2L-TaNi2Te2 was studied in ML-r²SCAN+rVV10 (remark: this method failed a lab check), where its work of separation W_sep equals 0.371 J/m2.

Within ML-r²SCAN+rVV10, 2L-NbAsTe4 (remark: this method failed a lab check) is found to have a work of separation W_sep of 0.337 J/m2.

Within ML-r²SCAN+rVV10, bilayer CuC6N6H4O2 (remark: this method failed a lab check) is found to have a work of separation W_sep of 0.263 J/m2.

2L-Hg2Bi2S5 was studied in ML-r²SCAN+rVV10 (remark: this method failed a lab check), where its work of separation W_sep equals 0.489 J/m2.